AgMo9Pt4Se6 [P1] was studied in ML-HSE06, where its predicted electronic band gap equals 0.00 eV.

ordered Sc$_{2}$Se$_{0.5}$S$_{2.5}$ [#12] was studied in ML-r²SCAN, where its formation energy from the elements equals -2.09 eV atom⁻¹.

AgAsRh$_{2}$O$_{6}$ [#26] was studied in ML-revTPSS, where its formation energy from the elements equals -0.88 eV atom⁻¹.

Within ML-r²SCAN, TbScO3 [P42mc] is found to have an optical permittivity ε$_{opt}$ of 4.25.

Within ML-r²SCAN, Sc3Ni6Ge2 [Im-3m] is found to have a predicted electronic band gap of 0.00 eV.

C$_{14}$H$_{16}$N$_{2}$O$_{6}$Zn [#14] was studied in ML-r2SCAN+rVV10, where its effective hole mass equals 7.6 m_0.

Within ML-r2SCAN+rVV10 with HSE06 band edges, Pnma YAlO$_{3}$(110) on a P4$_{1}$2$_{1}$2 TeO$_{2}$(110) substrate is found to have a VBM of YAlO$_{3}$ relative to TeO$_{2}$ of -0.87 eV.

Within ML-r2SCAN+rVV10, Pnma Cr3C2(100) on C2/m Ni3Sn4(001), fit 2 (remark: this method failed a lab check) is found to have a W$_{sep}$ of 3.14 J/m².

a-SiO$_{2}$ with a TiPt metal gate was studied in ML-r²SCAN (remark: a learned potential made the glass), where its rigid work of separation equals 1.96 J/m².

P6$_{3}$/mcm Ti$_{5}$Si$_{3}$(10-10) on P4mm BaTiO$_{3}$(100) was studied in ML-r2SCAN+rVV10 (remark: this method failed a lab check), where its W$_{sep}$ equals 3.07 J/m².

In0.5Ga0.5As/GaAs0.8125Sb0.1875 on GaAs(110) was studied in ML-HSE06 + spin-orbit coupling (remark: this method failed a lab check), where its VBM of In$_{0.5}$Ga$_{0.5}$As relative to GaAs$_{0.8125}$Sb$_{0.1875}$ equals -0.09 eV.

Within ML-r2SCAN+rVV10, a film of Cu(111) on baddeleyite-type ZrO$_{2}$(001) (remark: this method failed a lab check) is found to have a W$_{sep}$ of 1.07 J/m².

a film of ZrSi$_{2}$ on AlN(0001) was studied in ML-r2SCAN with HSE06 band edges (remark: this method failed a lab check), where its E$_{c}$ − E$_{F}$ at the interface equals 2.48 eV.

A (100) slab of Li$_{2}$CdIrF$_{8}$ [#65] (from the bulk band edges) was studied in ML-r²SCAN, where its valence band maximum below the vacuum level equals 7.27 eV.

Zn$_{3}$Ga$_{5}$SnAu$_{5}$ [#55] was studied in ML-HSE06, where its predicted electronic band gap equals 0.00 eV.

an a-Sr$_{0.6}$Si$_{0.4}$O$_{1.02}$N$_{0.25}$ gate dielectric on Si$_{3}$Ge was studied in ML-r2SCAN with hybrid band edges (remark: a learned potential made the glass; this method failed a lab check), where its CBM of Sr$_{0.6}$Si$_{0.4}$O$_{1.02}$N$_{0.25}$ relative to Si$_{3}$Ge equals 1.74 eV.